Machine-learning estimates, not calculations

Formula, Space group, System, Method, Result
diamond, -, Cl atom at an interstitial site beside Mg on the C site, surrogate HSE06, "complex binding energy, Mg_C(-1) + Cl_i(0) → Mg_C–Cl_i(-1) 4.36 eV"
monoclinic HfO2, #14, defect pair of a vanadium interstitial defect and a Nb atom occupying a Hf lattice site, ML-hybrid DFT (HSE06), Eb for Nb_Hf[0] + vanadium_i[+] -> (Nb_Hf–vanadium_i)[+] (isolated defects minus complex) 0.53 eV
low quartz (SiO2), -, Te_O-H_i pair, ML-HSE06, binding energy (attraction positive) for Te_O(0) + H_i(+1) → Te_O–H_i(+1) 0.86 eV
zinc-blende InP, -, substitutional Sb on the In site as a nearest neighbour of a single N atom replacing P, ML-estimated HSE06, binding energy associated with N_P(0) + Sb_In(+1) → N_P–Sb_In(+1) 0.21 eV